These calculated values have been blurred a little, so none is exact.

Going by approximate r²SCAN, the metastable (3+/2+) thermodynamic transition level above the valence band edge for a molybdenum–vacancy defect pair (Mo_In–V_In) in c-In2O3 (remark: the host may rearrange around Mo_In–v_In(+3)) should be 0.16 eV.
The approximate r²SCAN+rVV10 with HSE06 band edges prediction for the ΔE_v (bottom layer relative to the top layer) of 1L-Bi2Te2Se/1L-PtO2 (remark: this method failed a lab check: barrier for holes) is -2.14 eV.
Going by approximate r²SCAN+rVV10 with HSE06 band edges, the ΔE_v (bottom layer relative to the top layer) for 1L-HfSSe/1L-HfS2 (remark: this method failed a lab check: barrier for holes) should be -0.38 eV.
For F-43m BeSe(110) on P-3m1 Rb2PtC2(10-10), the approximate r²SCAN+rVV10 with HSE06 band edges ΔE_c (film relative to the substrate) is -1.5 eV.
Our approximate HSE06 estimate of the dopant energy at the interface relative to that in bulk GaAs for Si incorporated on Al or Ga sites at the Al0.5Ga0.5As/GaAs(001) heterojunction interface (1.56×10¹⁴ per cm²) is about 0.0 eV.
The ΔE_v (first layer relative to the second layer) that approximate HSE06 + spin-orbit coupling assigns to the AlSb/AlP0.1875Sb0.8125 heterojunction (substrate: GaSb(001)) is about 0.13 eV.
The approximate HSE06 functional places the metastable (−/2−) thermodynamic transition level below the conduction band edge for F on O's site next to a vacancy of Si in ZrSiO4 (I41/amd) (remark: F_O–v_Si can rearrange into a lower defect) at 3.1 eV.
We report the approximate r²SCAN interfacial segregation energy (Ge bulk reference) for beryllium substituted for germanium or silicon at the interface of Ge grown on Si(110) (0.8×10¹⁴ per cm²) as 0.11 eV.
Approximate r²SCAN | an aluminum–nitrogen defect pair (Al_Si–N_O) in sinoite (Si2N2O) | (0/−) thermodynamic transition level above the valence band edge | about 0.92 eV
Approximate r²SCAN+rVV10 with HSE06 band edges | 1L-LaOCl/1L-SnS2 (remark: this method failed a lab check: barrier for holes) | ΔE_v (bottom layer relative to the top layer) | about 0.92 eV
We consider an aluminum–carbon defect pair (Al_C–C_i) in diamond (C), for which the approximate HSE06 binding energy (positive means attraction) for neutral defects is about 3.27 eV.
Note that the approximate r²SCAN (4+/2+) thermodynamic transition level above the valence band edge for Mo on In's site next to N on O's site in bixbyite In2O3 (Ia-3) (remark: the host may rearrange around Mo_In–N_O(+4)) is about -0.6 eV.
We report the approximate HSE06 binding energy (positive means attraction) for neutral defects for a gallium–vacancy defect pair (Ga_Sn–V_O) in tetragonal SnO as 0.1 eV.
With the approximate HSE06 functional, the (0/−) thermodynamic transition level below the conduction band edge for a magnesium–vacancy defect pair (Mg_In–V_In) in c-In2O3 works out to about 1.2 eV.
At the approximate r²SCAN level, the solute energy relative to the main interface site (Ge site, second atomic layer on the Ge side) for the GaAs/Ge(110) heterojunction with In replacing an interfacial Ge atom (1.46×10¹⁴ per cm²) is 0.22 eV.
